{"compound": "junction between ZnTe and In0.0625Al0.1875Ga0.75As0.625P0.375, strained to ZnTe (110)", "method": "ML-HSE06 with spin–orbit coupling", "remark": "this method failed a lab check", "electron barrier from ZnTe into In0.0625Al0.1875Ga0.75As0.625P0.375 [eV]": -1.25}
{"compound": "GaAs/MgS0.4375Se0.5625 on GaAs(110)", "method": "ML-HSE06 with spin–orbit coupling", "remark": "this method failed a lab check", "electron barrier from GaAs into MgS0.4375Se0.5625 [eV]": 0.44}
{"compound": "In0.5Al0.5Sb/GaSb on In0.046Al0.954Sb(110)", "method": "ML-HSE06 with spin–orbit coupling", "remark": "this method failed a lab check", "electron barrier from In0.5Al0.5Sb into GaSb [eV]": -0.49}
{"compound": "junction between InAs and Al0.875In0.125N, strained to GaN (10−10)", "method": "ML-HSE06 with spin–orbit coupling", "remark": "this method failed a lab check", "electron barrier from InAs into In0.125Al0.875N [eV]": 1.22}
{"compound": "junction between Ga0.3125In0.6875As and Al0.5625In0.4375As, strained to In0.75Al0.25As (001)", "method": "ML-HSE06 with spin–orbit coupling", "remark": "this method failed a lab check", "electron barrier from In0.6875Ga0.3125As into In0.4375Al0.5625As [eV]": 0.70}
{"compound": "junction between Mg0.5Hg0.5Se and AlAs, strained to GaSb (001)", "method": "ML-HSE06 with spin–orbit coupling", "remark": "this method failed a lab check", "electron barrier from Hg0.5Mg0.5Se into AlAs [eV]": 0.71}
{"compound": "junction between GaSb and CdTe0.3125S0.6875, strained to InP (001)", "method": "ML-HSE06 with spin–orbit coupling", "remark": "this method failed a lab check", "electron barrier from GaSb into CdS0.6875Te0.3125 [eV]": -0.76}
{"compound": "CdS0.4375Se0.5625/In0.8125Al0.1875As on GaAs(001)", "method": "ML-HSE06 with spin–orbit coupling", "remark": "this method failed a lab check", "electron barrier from CdS0.4375Se0.5625 into In0.8125Al0.1875As [eV]": 0.27}
{"compound": "junction between Ga0.125In0.875As and In0.8125Al0.1875As0.75Sb0.25, strained to In0.625Al0.375As (001)", "method": "ML-HSE06 with spin–orbit coupling", "remark": "this method failed a lab check", "electron barrier from In0.875Ga0.125As into In0.8125Al0.1875As0.75Sb0.25 [eV]": 0.31}
{"compound": "GaAs/In0.5625Ga0.4375As0.5625P0.4375 on InP(001)", "method": "ML-HSE06 with spin–orbit coupling", "remark": "this method failed a lab check", "electron barrier from GaAs into In0.5625Ga0.4375As0.5625P0.4375 [eV]": -0.03}
{"compound": "junction between Zn0.375Hg0.625Te and Mg0.8125Zn0.1875Te, strained to Zn0.1875Mg0.8125Te (001)", "method": "ML-HSE06 with spin–orbit coupling", "remark": "this method failed a lab check", "electron barrier from Hg0.625Zn0.375Te into Zn0.1875Mg0.8125Te [eV]": 1.44}
{"compound": "junction between Ga0.8125In0.1875Sb and InP0.3125As0.6875, strained to InP (001)", "method": "ML-HSE06 with spin–orbit coupling", "remark": "this method failed a lab check", "electron barrier from In0.1875Ga0.8125Sb into InAs0.6875P0.3125 [eV]": -0.75}
{"compound": "junction between AlP0.125As0.875 and MgSe0.5625S0.4375, strained to InP (001)", "method": "ML-HSE06 with spin–orbit coupling", "remark": "this method failed a lab check", "electron barrier from AlAs0.875P0.125 into MgS0.4375Se0.5625 [eV]": 0.32}
{"compound": "junction between Ga0.75Al0.25As and Ga0.1875Al0.8125As, strained to Ge (110)", "method": "ML-HSE06 with spin–orbit coupling", "remark": "this method failed a lab check", "electron barrier from Al0.25Ga0.75As into Al0.8125Ga0.1875As [eV]": 0.00}
{"compound": "junction between Ga0.1875In0.8125As and Ga0.3125In0.6875P, strained to In0.375Ga0.625As (001)", "method": "ML-HSE06 with spin–orbit coupling", "remark": "this method failed a lab check", "electron barrier from In0.8125Ga0.1875As into In0.6875Ga0.3125P [eV]": 0.53}
{"compound": "junction between ZnTe0.3125S0.6875 and Al0.3125In0.6875As, strained to InP (001)", "method": "ML-HSE06 with spin–orbit coupling", "remark": "this method failed a lab check", "electron barrier from ZnS0.6875Te0.3125 into In0.6875Al0.3125As [eV]": -0.37}
{"compound": "junction between Cd0.9375Zn0.0625Se and Hg0.125Cd0.375Mg0.5S, strained to GaAs0.5625Sb0.4375 (001)", "method": "ML-HSE06 with spin–orbit coupling", "remark": "this method failed a lab check", "electron barrier from Zn0.0625Cd0.9375Se into Hg0.125Cd0.375Mg0.5S [eV]": 0.48}
{"compound": "InAs0.5625P0.4375/Zn0.4375Cd0.5625Se on InP(001)", "method": "ML-HSE06 with spin–orbit coupling", "remark": "this method failed a lab check", "electron barrier from InAs0.5625P0.4375 into Zn0.4375Cd0.5625Se [eV]": 0.19}
{"compound": "In0.875Al0.125As0.8125Sb0.1875/GaAs0.4375Sb0.5625 on In0.25Al0.75Sb(001)", "method": "ML-HSE06 with spin–orbit coupling", "remark": "this method failed a lab check", "electron barrier from In0.875Al0.125As0.8125Sb0.1875 into GaAs0.4375Sb0.5625 [eV]": 0.21}
{"compound": "Ge/In0.3125Ga0.6875P on Ge(110)", "method": "ML-HSE06 with spin–orbit coupling", "remark": "this method failed a lab check", "electron barrier from Ge into In0.3125Ga0.6875P [eV]": 0.27}
{"compound": "Al0.1875Ga0.8125As0.5625Sb0.4375/GaAs0.375P0.625 on InP(001)", "method": "ML-HSE06 with spin–orbit coupling", "remark": "this method failed a lab check", "electron barrier from Al0.1875Ga0.8125As0.5625Sb0.4375 into GaAs0.375P0.625 [eV]": -0.15}
{"compound": "junction between InAs and GaSb0.5625As0.4375, strained to InAs (001)", "method": "ML-HSE06 with spin–orbit coupling", "remark": "this method failed a lab check", "electron barrier from InAs into GaAs0.4375Sb0.5625 [eV]": 0.48}
{"compound": "junction between Ga0.3125Al0.6875As and GaAs, strained to AlAs0.375P0.625 (110)", "method": "ML-HSE06 with spin–orbit coupling", "remark": "this method failed a lab check", "electron barrier from Al0.6875Ga0.3125As into GaAs [eV]": 0.13}
{"compound": "junction between Mg0.1875Cd0.8125Se and Al0.25Ga0.75As0.25Sb0.75, strained to In0.8125Al0.1875As (001)", "method": "ML-HSE06 with spin–orbit coupling", "remark": "this method failed a lab check", "electron barrier from Cd0.8125Mg0.1875Se into Al0.25Ga0.75As0.25Sb0.75 [eV]": 0.61}
{"compound": "junction between CdSe and AlSb0.3125As0.6875, strained to In0.0625Al0.9375Sb (001)", "method": "ML-HSE06 with spin–orbit coupling", "remark": "this method failed a lab check", "electron barrier from CdSe into AlAs0.6875Sb0.3125 [eV]": 0.74}
{"compound": "junction between In0.5Ga0.5As0.625Sb0.375 and Cd0.9375Hg0.0625Se, strained to Zn0.75Cd0.25Te (001)", "method": "ML-HSE06 with spin–orbit coupling", "remark": "this method failed a lab check", "electron barrier from In0.5Ga0.5As0.625Sb0.375 into Hg0.0625Cd0.9375Se [eV]": 0.00}
{"compound": "Al0.6875Ga0.3125As/In0.1875Ga0.8125As on GaAs(001)", "method": "ML-HSE06 with spin–orbit coupling", "remark": "this method failed a lab check", "electron barrier from Al0.6875Ga0.3125As into In0.1875Ga0.8125As [eV]": -0.46}
{"compound": "Si0.90625Sn0.09375/Si0.9375Sn0.0625 on Si0.5Ge0.5(110)", "method": "ML-HSE06 with spin–orbit coupling", "remark": "this method failed a lab check", "electron barrier from Si0.90625Sn0.09375 into Si0.9375Sn0.0625 [eV]": -0.01}
{"compound": "junction between In0.25Al0.0625Ga0.6875As0.5P0.5 and In0.1875Ga0.8125As0.8125P0.1875, strained to InAs0.125P0.875 (001)", "method": "ML-HSE06 with spin–orbit coupling", "remark": "this method failed a lab check", "electron barrier from In0.25Al0.0625Ga0.6875As0.5P0.5 into In0.1875Ga0.8125As0.8125P0.1875 [eV]": -0.19}
{"compound": "In0.6875Ga0.3125As/In0.4375Al0.5625As0.625P0.375 on In0.625Al0.375As(001)", "method": "ML-HSE06 with spin–orbit coupling", "remark": "this method failed a lab check", "electron barrier from In0.6875Ga0.3125As into In0.4375Al0.5625As0.625P0.375 [eV]": 0.87}
{"compound": "junction between In0.6875Al0.3125As0.5P0.5 and Ga0.3125Al0.6875As, strained to GaAs (001)", "method": "ML-HSE06 with spin–orbit coupling", "remark": "this method failed a lab check", "electron barrier from In0.6875Al0.3125As0.5P0.5 into Al0.6875Ga0.3125As [eV]": 0.23}
{"compound": "junction between Cd0.5Zn0.5Se and In0.875Ga0.125As0.5625P0.4375, strained to Zn0.625Cd0.375Se (001)", "method": "ML-HSE06 with spin–orbit coupling", "remark": "this method failed a lab check", "electron barrier from Zn0.5Cd0.5Se into In0.875Ga0.125As0.5625P0.4375 [eV]": -0.19}